Approximate values from a learned model for possibly hypothetical materials (not first-principles results):

compound & symmetry & method & largest effective e$_{31}$ of a substrate-clamped film [C/m²] \\
\hline
silver tungstate & I$\bar{4}$2m, #121 & ML-r2SCAN+rVV10 and r2SCAN & 0.29 \\
In$_3$AlP$_4$ & P$\bar{4}$3m, #215 & ML-r²SCAN & 0.031 \\
Ca$_3$Al$_3$TaGe$_2$O$_{14}$ & P321, #150 & ML-r²SCAN & 0.7 \\
copper(I) phosphate & P6$_3$, #173 & ML-r²SCAN & 0.5 \\
ReOS & F$\bar{4}$3m, #216 & ML-r²SCAN & 0.21 \\
BeCd2S3 & Imm2 & ML-r²SCAN & 0.27 \\
Ca3Y4O9 & R3 & ML-r²SCAN & 0.6 \\
Sr$_2$MnAs$_2$ & Cmc2$_1$, #36 & ML-r2SCAN and PBEsol+U & 0.5 \\
Ta$_2$SnO$_6$ & P2$_1$2$_1$2, #18 & ML-r2SCAN+rVV10 and r2SCAN & 1.0 \\
Cu$_2$Pu$_2$TeS$_3$ & C2, #5 & ML-r²SCAN & 0.31 \\
Hf7Zr8WO32 & I-42m & ML-r²SCAN & 2.1 \\
AgBiMo$_2$O$_8$ & I$\bar{4}$m2, #119 & ML-r²SCAN & 0.9 \\